Machine-learning estimates for known or invented materials (not simulated directly):

According to ML-HSE06, the Zn$_\text{In}$ defect in AlZn$_2$In$_3$S$_8$ in P$\bar{1}$ (remark: further charges may be stable) has a transition level above valence band (0/-1) of 0.40 eV. At the ML-r²SCAN level, K5AlO4 in Pca21 shows an energy of formation of -1.89 eV/atom.